| Crystal | Space group | Case | Method | Result |
|---|---|---|---|---|
| MgCa4P3O12F | P63 | calculated at 300 K | ML-r²SCAN | isotopically pure lattice thermal conductivity 1.57 W/m·K |
| Ga2Sn2Se5 | P-3m1 | - | ML-r2SCAN+rVV10 | κL (avg., isotopically pure, 300 K, r2SCAN-BTE) 2.18 W/m·K |
| TiMgCu2Se4 | I-42m | calculated at 300 K | ML-r²SCAN | isotopically pure lattice thermal conductivity 3.5 W/m·K |
| SnInMg2P | P21 | calculated at 300 K | ML-r²SCAN | isotopically pure lattice thermal conductivity 1.73 W/m·K |
| CdMgAgTlSe4 | Pc | calculated at 300 K | ML-r²SCAN | isotopically pure lattice thermal conductivity 1.09 W/m·K |
| BiNdO4 | C2/c | calculated at 300 K | ML-r²SCAN | isotopically pure lattice thermal conductivity 4.6 W/m·K |
| InZnSbTe | R3m | - | ML-r2SCAN+rVV10 | κL (avg., isotopically pure, 300 K, r2SCAN-BTE) 7.8 W/m·K |
| In4HoSm3O12 | P21 | calculated at 300 K | ML-r²SCAN | isotopically pure lattice thermal conductivity 3.20 W/m·K |
| HfPbZn2N4 | Pmn21 | - | ML-r²SCAN | κL (avg., isotopically pure, 300 K, r2SCAN-BTE) 20.5 W/m·K |
| La3InSe6 | P21212 | temperature: 300 | ML-r2SCAN+rVV10 | κL (avg., isotopically pure, 300 K, r2SCAN-BTE) 1.20 W/m·K |
| Cr4FeLiO8 | P1 | calculated at 300 K | ML-r2SCAN+U | isotopically pure lattice thermal conductivity 23.5 W/m·K |
| Ca5P8 | C2/m | at 300 K | ML-r²SCAN | isotopically pure lattice thermal conductivity 5.0 W/m·K |